| Formula | Symmetry | System | Method | Remark | Result |
|---|---|---|---|---|---|
| SbAs3Se6 | P21/m | interstitial H, in the growth that favours it most | ML-r2SCAN+rVV10 with HSE06 band edges | further charges may be stable | formation energy with Fermi level in mid gap 1.09 eV |
| CdN₂ | Pna2₁ | vacancy on the nitrogen sublattice (V_{N}), optimal growth conditions for forming the defect | ML-r2SCAN with HSE06 band edges | further charges may be stable | formation energy with Fermi level in mid gap 1.28 eV |
| SiC | P3m1 | V on Si's site, in the growth that favours it most | ML-r2SCAN with HSE06 band edges | further charges may be stable | formation energy with Fermi level in mid gap 2.57 eV |
| Mg₅CdSe₆ | C2/m | vacancy on the selenium sublattice (V_{Se}), optimal growth conditions for forming the defect | ML-r2SCAN with HSE06 band edges | further charges may be stable | formation energy with Fermi level in mid gap 1.15 eV |
| AgGaS₂ | I4̄2d | tungsten dopant on a silver site (W_{Ag}), optimal growth conditions for forming the defect | ML-r2SCAN with HSE06 band edges | further charges may be stable | formation energy with Fermi level in mid gap 3.27 eV |
| Ta12MoO33 | C2 | interstitial Cu | an ML model of the study of a defect (r2SCAN, against HSE06's band edges) | further charges may be stable | defect's formation energy in mid-gap, under the growth that favours it -0.35 eV |
| SrY₂S₄ | Pnma | rubidium dopant on a strontium site (Rb_{Sr}), optimal growth conditions for forming the defect | ML-r2SCAN with HSE06 band edges | further charges may be stable | formation energy with Fermi level in mid gap 0.22 eV |
| AlP | F4̄3m | magnesium dopant on an aluminum site (Mg_{Al}), optimal growth conditions for forming the defect | ML-r2SCAN with HSE06 band edges | further charges may be stable | formation energy with Fermi level in mid gap 0.84 eV |
| Bi12SnO20 | I23 | Te on Bi's site | an ML model of the study of a defect (r2SCAN, against HSE06's band edges) | further charges may be stable | defect's formation energy in mid-gap, under the growth that favours it 0.26 eV |
| Ca₃MgO₄ | Cmmm | lithium dopant on a magnesium site (Li_{Mg}), optimal growth conditions for forming the defect | ML-r2SCAN with HSE06 band edges | further charges may be stable | formation energy with Fermi level in mid gap -0.87 eV |
| YGeO₃ | P3̄1m | hydrogen interstitial (Hᵢ), optimal growth conditions for forming the defect | ML-r2SCAN with HSE06 band edges | further charges may be stable | formation energy with Fermi level in mid gap 1.17 eV |
| defect chalcopyrite ZnAl₂Te₄ | - | bromine dopant on a tellurium site (Br_{Te}), optimal growth conditions for forming the defect | ML-r2SCAN+rVV10 with HSE06 band edges | further charges may be stable | formation energy with Fermi level in mid gap 0.86 eV |
| AlTeI | Pnma | antimony dopant on a tellurium site (Sb_{Te}) | an ML model of the study of a defect (r2SCAN+rVV10, against HSE06's band edges) | further charges may be stable | defect's formation energy in mid-gap, under the growth that favours it 0.72 eV |
| t-HfO₂ | - | tellurium interstitial (Teᵢ), optimal growth conditions for forming the defect | ML-r2SCAN with HSE06 band edges | further charges may be stable | formation energy with Fermi level in mid gap 6.48 eV |
| columbite-type MgNb₂O₆ | - | fluorine dopant on an oxygen site (F_{O}), optimal growth conditions for forming the defect | ML-r2SCAN with HSE06 band edges | further charges may be stable | formation energy with Fermi level in mid gap -0.62 eV |
| Li₅Y₂Si₄O₁₃Cl | P2₁/m | fluorine dopant on an oxygen site (F_{O}), optimal growth conditions for forming the defect | ML-r2SCAN with HSE06 band edges | further charges may be stable | formation energy with Fermi level in mid gap 0.32 eV |